| Formula | Symmetry | Theory | Photovoltaic efficiency limit of a 0.5 μm film from direct optical transitions [%] |
|---|---|---|---|
| Eu2Sc3SbS8 | Cc | ML-r2SCAN shifted to the HSE06 gap | 28.4 |
| monoclinic C13Cl9Cs2FO4 | P21, no. 4 | ML-r2SCAN+rVV10 shifted to the HSE06 gap | 0.1 |
| Hg4O(AsO4)2 | P21/c | ML-r2SCAN shifted to the HSE06 gap | 7.0 |
| tetragonal potassium lead titanium oxide (K2PbTi2O6) | I4/mmm, no. 139 | ML-r2SCAN+rVV10 shifted to the HSE06 gap | 0.1 |
| tetragonal C6H11NO4 | I4/mcm, no. 140 | ML-r2SCAN+rVV10 shifted to the HSE06 gap | 0.0 |
| orthorhombic strontium praseodymium nickel oxide (SrPr2NiO5) | Immm, no. 71 | ML-r2SCAN+U shifted to the HSE06 gap | 0.0 |
| Cs4TcO5 | P-1 | ML-r2SCAN shifted to the HSE06 gap | 14.6 |
| monoclinic hafnium niobium cobalt antimonide (HfNbCo2Sb2) | Pm, no. 6 | ML-r2SCAN shifted to the HSE06 gap | 18.4 |
| triclinic Be3H26C26I6N8 | P-1, no. 2 | ML-r2SCAN+rVV10 shifted to the HSE06 gap | 9.1 |
| triclinic calcium yttrium lead oxide (Ca2YPbO6) | P-1, no. 2 | ML-r2SCAN shifted to the HSE06 gap | 18.5 |
| monoclinic O2SSiTl2 | C2/m, no. 12 | ML-r2SCAN+rVV10 shifted to the HSE06 gap | 3.5 |
| orthorhombic Ge2N2Sn | Cmc21, no. 36 | ML-r2SCAN shifted to the HSE06 gap | 16.1 |
| monoclinic Ag4FrK3P3Rb | P21/m, no. 11 | ML-r2SCAN+rVV10 shifted to the HSE06 gap | 25.0 |
| monoclinic manganese cadmium bromide (MnCd2Br6) | C2/m, no. 12 | ML-r2SCAN+U+rVV10 shifted to the HSE06 gap | 0.0 |
| Hg4SeS3O12F4 | P1 | ML-r2SCAN+U shifted to the HSE06 gap | 0.0 |
| NaLaTa4O12 | I4/mmm | ML-r2SCAN shifted to the HSE06 gap | 0.0 |